Estimates for ideal, clean interfaces

| Crystal | Theory | Work of separation W_sep [J/m2] |
|---|---|---|
| monoclinic Cu₂SiS₃ (010) on a cubic lead selenide (100) substrate | ML-predicted r2SCAN+rVV10 | 0.48 |